Estimates for ideal, clean interfaces

When I4/mcm Cr5B3(112) on P63/mmc La(0001) is calculated with ML-predicted r²SCAN+rVV10, the W_sep is 3.43 J/m2.